Machine-learning estimates, not calculations

The (Ge(Ga) + Nb(Ga)) complex in hexagonal gallium mononitride was studied in ML-hybrid DFT (HSE06) (remark: shallow levels aren't counted), where its E(3+/2+) - E_VBM equals 1.61 eV.

The (Ba(Hf) + Be(i)) complex in baddeleyite-type hafnium(IV) oxide was studied in ML-hybrid DFT (HSE06) (remark: shallow levels aren't counted), where its E(2+/0) - E_VBM equals 1.07 eV.